ML estimates for known or invented materials (not calculations)

We ran ML-DFT-r2SCAN on tetragonal IrPd2In4 in No. 139 and found that its plasma frequency ωp is 5.7 eV.